Crystal	Symmetry	System	Functional	Remark	Result
Zr6FeAl2 contact to Ge (001)	-	-	ML-r²SCAN with HSE06 band edges	this method failed a lab check	electron Schottky barrier 0.41 eV
Hf3 Mg2 Se8	P2_13	N_Se center	ML-DD-RSH-CAM	further charges may be stable	E(0/+) - E_VBM 0.20 eV
bilayer CoI2	-	-	ML-r²SCAN+rVV10	this method failed a lab check	energy per unit area required to separate the layers 0.217 J/m^2
amorphous Si76Ca14La10 oxide	-	-	ML-DFT (r2SCAN)	a learned potential made the glass	per-atom formation energy -3.06 eV atom⁻¹
Ca1 La7 Pd6 Sb2	P-1	-	ML-DFT (r2SCAN)	-	plasma frequency 1.80 eV
amorphous K26Sb28As13Se33	-	-	ML-DFT (r2SCAN)	a learned potential made the glass	static relative permittivity 19.8
Hf2 O6 Ti1	P4_2/mnm	-	ML-hybrid DFT (HSE06)	-	estimated band gap 4.29 eV
Ti-terminated 211 MAX-structured Ti2AlC (0001) covered by Os (0001)	-	-	ML-r²SCAN+rVV10	this method failed a lab check	reversible work per unit area to separate the interface into two free surfaces 6.13 J/m^2
stack with a mixed oxide of scandium (75%) and lead (25%) between amorphous SiO2 and amorphous HfO2	-	-	ML-DFT (r2SCAN)	a learned potential made the glass; this method failed a lab check; the HfO2 is largely crystalline	threshold-voltage change (ΔVTH) -0.342 V
F8 Li2 Mn3	P-1	-	ML-hybrid DFT (HSE06)	-	estimated band gap 5.00 eV
C14H18Cu	P-1	-	ML-hybrid DFT (HSE06)	-	estimated band gap 3.37 eV
Fe1 O6 P2(100) slab	P2_1/c	from the bulk band edges	ML-hybrid DFT (HSE06)	-	ionisation energy 7.13 eV
Au(001) on BAs(110) (zinc blende structure)	-	-	ML-r²SCAN+rVV10	this method failed a lab check	reversible work per unit area to separate the interface into two free surfaces 1.69 J/m^2
Hf1 O4 Zn2	C2/m	Li_i center	an ML model of the study of a defect (r²SCAN, against HSE06's band edges)	further charges may be stable	defect formation energy for a midgap Fermi level, minimized over the allowed atomic chemical potentials -0.36 eV
In2 Mn9 Si3 W2	R3	-	ML-DFT (r2SCAN)	-	plasma frequency 1.79 eV
Ge4 Ru1 Ta1	P2/m	-	ML-DFT (r2SCAN)	-	plasma frequency 3.49 eV
Au5 C4 Mn20 N6 Zn5	Amm2	-	ML-DFT (r2SCAN)	-	electron-phonon resistivity at 300 K 85 uOhm cm
Ba1 Dy2 O6 Zr1	R3	-	ML-DFT (r2SCAN)	-	compression modulus 137 GPa
Cu1 K1 P2 Se5	P2_1/c	-	ML-r²SCAN+rVV10	-	compression modulus 19.9 GPa
Ir3 Si2(0001) slab	P-3m1	-	ML-DFT (r2SCAN)	-	work function 5.08 eV
amorphous Si65Na21Mn14 oxide	-	-	ML-DFT (r2SCAN)	a learned potential made the glass	static relative permittivity 5.68
Ag(001) on Si-ended Ti3SiC2(0001) (312 MAX structure)	-	-	ML-r²SCAN+rVV10	this method failed a lab check	reversible work per unit area to separate the interface into two free surfaces 2.30 J/m^2
Bi1 In1 S2 Te1	P2_1/m	F_S center	ML-r²SCAN+rVV10 with HSE06 band edges	further charges may be stable	E(0/+) - E_VBM 1.52 eV
amorphous Sr0.6B0.4O0.73N0.31/single-layer WSe2 stack	-	-	ML-r²SCAN with hybrid band edges	a learned potential made the glass; this method failed a lab check	conduction-band offset ΔEc (Sr0.6B0.4O0.73N0.31 minus WSe2) 2.45 eV
crystalline Nb3TiC4/amorphous Al2O3 interface	-	-	ML-DFT (r2SCAN)	a learned potential made the glass	unrelaxed work of adhesion 1.12 J/m^2
Mn3 Sc1 Si1(013) slab	P2_12_12_1	-	ML-DFT (r2SCAN)	-	work function 3.86 eV
Al	P63/mmc	dilute Ti solute	ML-DFT (r2SCAN)	-	heat of solution ΔH_sol from the pure element -1.07 eV
Lu2SnS4	Pnma	(111) surface, from the bulk band edges	ML-r²SCAN+rVV10	-	ionisation energy 5.41 eV
InP/AlAs on InP(110)	-	-	ML-HSE06+SOC	this method failed a lab check	conduction band offset of AlAs with respect to InP 0.44 eV
Ge2 Na2 O5	Pbca	-	ML-DFT (r2SCAN)	-	effective mass of electrons 0.44 m₀
Mo5 Ta4 Zr1	P4/mmm	-	ML-DFT (r2SCAN)	-	estimated band gap 0.00 eV
fluorite-structured BaF2 (111) covered by Bi (0001)	-	-	ML-r²SCAN+rVV10 with HSE06 band edges	-	electron Schottky barrier 3.86 eV